# Learned estimates of DFT results for possibly hypothetical materials

With ML-r²SCAN+rVV10, we obtain for LiNaO2Rb2 (No. 4) a zero point energy of 43 meV/atom.